Estimates for ideal, clean interfaces

NbTe4(110) (P4/mcc)/MoTe2(001) (P2_1/m) interface by surrogate r²SCAN+rVV10 → work of separation (WoS) 0.24 J m-2
Pb(111)/fluorite-structured CaF2(110) by surrogate r²SCAN+rVV10 (remark: this method failed a lab check: a work of adhesion's change between two substrates) → interfacial cleavage energy 0.33 J m-2